Calculated results with some random noise added

Hf0.5Zr0.5O2 in hafnia's polar orthorhombic form, with Hf and Zr in alternate (001) planes, single F atom replacing O next to a single H interstitial | approximate HSE06 | ε(0/-2) − E_V: 5.52 eV
polar orthorhombic HfO2, Sc on Hf's site next to interstitial H | approximate HSE06 | transition level above valence band (0/-2): 4.29 eV